Machine-learned estimates follow: all values approximate what the named method would give, and none is a calculation or measurement. Some random noise has been added.

Within the surrogate r2SCAN approximation, the segregation energy (minimum dopant energy over interface sites minus its energy within the semiconductor) for one S atom in an interstitial position in the interfacial region of VGe2/SiGe(001) (remark: an idealized interface) takes the value -3.5 eV.
With exchange and correlation described by surrogate r2SCAN, the best-site segregation energy (interface minus semiconductor interior) for amorphous Sc0.9Al0.1O1.5 on Si(001) with Te occupying one Si site at the interface (remark: an idealized interface; a learned potential made the glass) is -0.6 eV.
The surrogate r2SCAN value of the interfacial work of separation (both surfaces relaxed, impurity retained by the one that binds it more strongly) for Mo(110) on X1 oxyorthosilicate-type La2SiO5(-101) with 9.0e14 atoms/cm² of Ti where the two meet (remark: not checked against measurements) is 1.4 J/m².
Evaluating the pair dissociation energy (energy needed to split the neutral pair into isolated neutral defects) for orthorhombic Si2N2O with a single B atom replacing N sitting right next to a single Sb atom replacing O with surrogate HSE06 gives 2.1 eV.
Estimated relaxed work of separation (cost per unit area of detaching the film, with the impurity on the more favourable face) for Bi(0001) on Mo-ended SrMoO3(001) (cubic perovskite structure) with 7.3 atoms of C per square nanometre trapped beneath the film (remark: this method has passed no lab check, and failed one on pairs that react) (surrogate r2SCAN+rVV10): about 1.0 J/m2.
In this work, the dopant segregation energy (positive if the dopant prefers the semiconductor interior to every interface site) for interstitial Ti at an interface site in the LaSi/Ge(001) stack (remark: an idealized interface) at the surrogate r2SCAN level is about -2.76 eV.
At the surrogate r2SCAN+rVV10 level, the relaxed adhesion energy (work per area to split the interface, minimized over which surface keeps the impurity) for an overlayer of Ni(001) on rock salt-type TaN(001) with an amount of P equivalent to 0.62 ML at the buried interface (remark: this method has passed no lab check, and failed one on pairs that react) is about 2.14 J/m2.
The short answer is that the surrogate HSE06 interstitial trapping energy for an extra Pd atom between lattice sites attached to a single C3V defect in germanium (remark: all defects neutral) is 2.8 eV.
The relaxed film-substrate work of separation for a layer of TiAl(101) on a substrate of baddeleyite-type HfO2(-111) with F at a dose of 9.2e14 cm^-2 sandwiched between them (remark: this method failed a lab check: a work of adhesion's change between two substrates), according to surrogate r2SCAN+rVV10, is 0.8 J/m².
Note on an interstitial Al atom at the TaRu/Si(111) interface (remark: an idealized interface): energy of segregation (dopant at the optimal interface site minus dopant in the semiconductor) with surrogate r2SCAN is about -2.4 eV.
Entry for Ni(111) on monoclinic tungsten trioxide-type WO3(010) with F at 8.1 atoms per nm² where the two meet (remark: not checked against measurements): surrogate r2SCAN separation energy per unit area (after relaxation, impurity kept on the side that minimizes the energy) = about 0.6 J/m2.
In the surrogate r2SCAN+rVV10 description of Ag(111) in contact with MnP-type NiGe(111) across an interface containing 1.2e15 F atoms per square centimetre (remark: this method has passed no lab check, and failed one on pairs that react), the work of separation is 1.29 J/m2.
With the surrogate HSE06 functional, the association energy (energy released on pairing, with all species neutral) for N at a site normally held by Ge in the first coordination shell of substitutional Ru in Ge (Fd-3m) works out to 1.3 eV.
